Machine-learning estimates, not calculations

With ML-HSE06, we obtain for a B substitutional on C paired with the vanadium interstitial in 4H-carborundum (remark: shallow levels aren't counted) a charge-state transition level (+2/+1) referenced to the VBM of 1.22 eV.